Machine-learning estimates, not calculations

crystal, method, remark, result
tetragonal Ta3B2 (100)/hexagonal Ho (10-10), ML-estimated r2SCAN+rVV10, -, work of separation per unit area 3.9 J/m2
monoclinic NbSe3 (10-1)/tetragonal MoSi2 (001), ML-estimated r2SCAN+rVV10, -, work of separation per unit area 0.7 J/m2
cubic YIr2 (110)/monoclinic ZnAs2 (100), ML-estimated r2SCAN+rVV10, this method failed a lab check: work of separation, work of separation per unit area 2.7 J/m2
P63/mcm Zr5Al3C(0001) on P6/mmm LaCu2(0001), ML-estimated r2SCAN+rVV10, -, work of separation per unit area 3.1 J/m2
cubic FeRh (110)/tetragonal BaTiO3 (210), ML-estimated r2SCAN+rVV10, this method failed a lab check: work of separation, work of separation per unit area 1.8 J/m2
rhombohedral RbSmSe2 (10-14)/chalcopyrite AgGaTe2 (110), ML-estimated r2SCAN+rVV10, -, work of separation per unit area 0.4 J/m2
tetragonal Ta5Si3 (101)/C40 TaGe2 (10-11), ML-estimated r2SCAN+rVV10, -, work of separation per unit area 3.5 J/m2
hexagonal YB2 (10-10)/rutile IrO2 (110), ML-estimated r2SCAN+rVV10, -, work of separation per unit area 5 J/m2
I4/mmm CaO2(001) on Pnma Sr3SiO(010), ML-estimated r2SCAN+rVV10, -, work of separation per unit area 1.4 J/m2
cubic HfO2 (111)/cubic Rb2Te (111), ML-estimated r2SCAN+rVV10, -, work of separation per unit area 0.3 J/m2
Pt (111) deposited on Al-terminated Ti2AlN (0001) (211 MAX type), ML-estimated r2SCAN+rVV10, "this method has passed no lab check, and failed one on pairs that react", interface separation energy 5.1 J/m2
tetragonal Zr3Si (100)/scheelite-type SrZnF4 (001), ML-estimated r2SCAN+rVV10, this method failed a lab check: work of separation, work of separation per unit area 1.7 J/m2